Machine-learning estimates, not calculations

Calculations on Cr on the C site paired with a C vacancy with charge -2 in SiC (P63mc) (4H) with ML-estimated r2SCAN yield a long-range migration barrier of 4.45 eV.

With estimated HSE06, we obtain for Ge(i) carrying total charge 0 in BAs (F-43m) (zinc-blende) a migration enthalpy of 1.42 eV.

With estimated r2SCAN, we obtain for Ni atom at an interstitial site with charge +2 in C (diamond-cubic) an activation energy for migration of 1.11 eV.

With estimated HSE06, we obtain for N(O) diffusing via V(O) [+1] in HfO2 (P21/c) (monoclinic) a migration energy of 2.29 eV.

With ML-r2SCAN, we obtain for S migration by the interstitial mechanism in AlAs (F-43m) (zinc-blende, charge 0) an activation energy for migration of 1.06 eV.

With estimated r2SCAN, we obtain for diffusing Se interstitials, q = 0 in garnet Y3Al5O12 a migration barrier of 0.78 eV.

Calculations on Sb substituting Al and migrating via a Al vacancy in charge state -3 in Al2O3 (C2/m) (θ-phase) with estimated r2SCAN yield a long-range migration barrier of 2.81 eV.

Calculations on the -1 state of the P_Se–V_Se complex in zinc-blende ZnSe with ML-predicted r2SCAN yield a long-range migration barrier of 2.34 eV.

With ML-estimated r2SCAN, we obtain for Sb on interstitial sites in the +3 charge state in silicon a long-range migration barrier of 1.52 eV.

With ML-predicted r2SCAN, we obtain for interstitially diffusing Zr carrying total charge +2 in zinc-blende ZnTe a migration barrier of 1.45 eV.

With ML-predicted HSE06, we obtain for the +3 state of interstitial In in litharge-type SnO a long-range migration barrier of 0.87 eV.

Calculations on interstitial Cu in charge state 0 in HfZrO4 (Pc) (ordered ferroelectric) with estimated r2SCAN yield a migration barrier of 1.02 eV.

Calculations on the Cl interstitial in charge state -1 in rock-salt MgO with ML-HSE06 yield an energy barrier for diffusion (excluding formation) of 1.44 eV.

With estimated r2SCAN, we obtain for substitutional N on the Nb sublattice diffusing with a Nb vacancy in Nb (Im-3m) (bcc) a rate-limiting migration barrier of 1.29 eV.

Calculations on the S_F–V_F complex, q = 0 in orthorhombic YF3 with ML-predicted HSE06 yield a migration barrier of 0.92 eV.

Calculations on migration of interstitial Ni in GaN (P63mc) (wurtzite, charge +1) with ML-predicted r2SCAN yield a migration barrier of 0.77 eV.

With ML-estimated r2SCAN, we obtain for interstitial Ti atoms [+4] in InGaAs2 (P-4m2) (ordered zinc-blende) a migration barrier of 1.54 eV.

With estimated r2SCAN, we obtain for B hopping via vacancies in Ru (P63/mmc) (hcp, on Ru's site, paired with a vacancy of Ru) a rate-limiting migration barrier of 1.59 eV.

With surrogate r2SCAN, we obtain for the interstitial As atom with charge +1 in ZrO2 (P21/c) (monoclinic) a migration barrier of 2.68 eV.

Calculations on migration of interstitial B in GaSb (F-43m) (zinc-blende, charge -1) with ML-r2SCAN yield a migration enthalpy of 0.64 eV.

With ML-predicted r2SCAN, we obtain for Br(i) [+1] in La2O3 (P-3m1) (hexagonal) an activation energy for migration of 1.14 eV.

With estimated r2SCAN, we obtain for C on interstitial sites, q = -1 in SiGe, ordered as zinc blende (the real alloy is random) a migration barrier of 0.73 eV.

Calculations on mobile interstitial Co in charge state +3 in orthorhombic Si2N2O with surrogate HSE06 yield a diffusion barrier of 0.67 eV.

Calculations on B migration by the interstitial mechanism in WSe2 (P63/mmc) (bulk 2H, charge +1) with ML-r2SCAN yield a migration barrier of 1.11 eV.